Q: What does ML-r2SCAN give for CaAgAu$_{2}$O$_{8}$ (calcium silver gold oxide) (P$\bar{1}$, #2)?
A: The compression modulus is 78 GPa.

Task: estimate the ML-r2SCAN result for LaY$_{2}$Co$_{2}$B$_{2}$C$_{3}$ (I4/mmm, #139).
Answer: compression modulus 137 GPa

Q: What does ML-r2SCAN give for Sc$_{2}$Ti$_{2}$Au$_{2}$CN (C2, #5)?
A: The compression modulus is 155 GPa.

Task: estimate the ML-r2SCAN result for SiSn$_{4}$Bi$_{2}$Te$_{4}$Se (I$\bar{4}$m2, #119).
Answer: compression modulus 35 GPa

Task: estimate the ML-r2SCAN result for Pd$_{3}$In$_{2}$Sb (palladium indium antimonide) (P2$_{1}$/c, #14).
Answer: compression modulus 112 GPa

Q: What does ML-r2SCAN give for the Zr-Nb-Ni-Pt compound ZrNb$_{9}$Ni$_{3}$Pt$_{6}$ (C2, #5)?
A: The compression modulus is 224 GPa.

Q: What does ML-r2SCAN give for Na$_{24}$Lu$_{4}$Zr$_{3}$S$_{18}$O$_{6}$ (Cc, #9)?
A: The compression modulus is 40 GPa.

Task: estimate the ML-r2SCAN+rVV10 result for Y$_{3}$GaS$_{6}$ (yttrium gallium sulfide) (Cmc2$_{1}$, #36).
Answer: compression modulus 73 GPa

Q: What does ML-r2SCAN give for La6WO12 (R-3)?
A: The compression modulus is 131 GPa.

Task: estimate the ML-r2SCAN result for LaCN$_{3}$ (P2$_{1}$/m, #11).
Answer: compression modulus 95 GPa

Task: estimate the ML-r2SCAN result for BaMgSF2 (P4mm).
Answer: compression modulus 61 GPa

Q: What does ML-r2SCAN+U give for Rb$_{7}$Mn$_{2}$I$_{11}$ (rubidium manganese iodide) (R3, #146)?
A: The compression modulus is 11 GPa.

Task: estimate the ML-r2SCAN result for MgZn$_{6}$As$_{3}$Ir$_{6}$Au$_{2}$ (Cmmm, #65).
Answer: compression modulus 166 GPa

Task: estimate the ML-r2SCAN result for the La-Co compound La$_{5}$Co$_{3}$ (P$\bar{1}$, #2).
Answer: compression modulus 35 GPa

Task: estimate the ML-r2SCAN+rVV10 result for Y6Au2Al (Immm).
Answer: compression modulus 63 GPa

Task: estimate the ML-r2SCAN result for Ca$_{2}$FeSb$_{2}$Pd$_{7}$ (P4/mbm, #127).
Answer: compression modulus 107 GPa